Surrogate-model predictions

Au(001) on Ga2O3(11−20) (corundum structure) by ML-r²SCAN+rVV10 (remark: this method failed a lab check: a work of adhesion's change between two substrates) -> interface separation energy 0.9 J/m²
Pm-3m VIr3(110) on R-3m RbHoO2(10-14) by ML-r²SCAN+rVV10 (remark: this method failed a lab check: work of separation) -> work of separation per unit area 1.6 J/m²
iridium(111)/barium magnesium niobate (11$\bar{2}$0) by ML-r²SCAN+rVV10 (remark: this method failed a lab check: work of separation) -> work of separation per unit area 1.6 J/m²
PaIr$_3$(100)/neodymium metaborate (10$\bar{1}$) by ML-r²SCAN+rVV10 (remark: this method failed a lab check: work of separation) -> work of separation per unit area 1.5 J/m²
P-6m2 ZrTe(11-20) on P-3m1 AgScSe2(0001) by ML-r²SCAN+rVV10 (remark: this method failed a lab check: work of separation) -> work of separation per unit area 1.4 J/m²
Hf$_3$Al$_3$C$_5$(0001)/AuZn(111) by ML-r²SCAN+rVV10 -> work of separation per unit area 2.6 J/m²
zirconium carbide (100)/hexagonal molybdenum disulfide (0001) by ML-r²SCAN+rVV10 (remark: this method failed a lab check: work of separation) -> work of separation per unit area 0.6 J/m²
Ag(001) on TiO2-ended BaTiO3(001) (cubic perovskite structure) by ML-r²SCAN+rVV10 (remark: this method failed a lab check: a work of adhesion's change between two substrates) -> interface separation energy 1 J/m²
iron platinum (001)/NdPt$_2$(100) by ML-r²SCAN+rVV10 -> work of separation per unit area 4.1 J/m²
tantalum diantimonide (10$\bar{1}$)/LiTa$_3$O$_8$(010) by ML-r²SCAN+rVV10 (remark: this method failed a lab check: work of separation) -> work of separation per unit area 0.5 J/m²
CaPtO$_3$(010)/RbSmO$_2$(0001) by ML-r²SCAN+rVV10 -> work of separation per unit area 1.5 J/m²
P63/mmc Sr(0001) on I4/mcm Fe2B(001) by ML-r²SCAN+rVV10 -> work of separation per unit area 2.4 J/m²
copper(110)/Hf$_3$Te$_2$(001) by ML-r²SCAN+rVV10 -> work of separation per unit area 1.1 J/m²
iron(110)/beryllium telluride (100) by ML-r²SCAN+rVV10 (remark: this method failed a lab check: work of separation) -> work of separation per unit area 1.7 J/m²
calcium(111)/thorium dioxide (110) interface by ML-r²SCAN+rVV10 (remark: this method failed a lab check: a work of adhesion's change between two substrates) -> interface separation energy 1 J/m²
Pd$_3$Te$_2$(110)/Co$_2$MnSi(111) by ML-r²SCAN+rVV10 -> work of separation per unit area 3.2 J/m²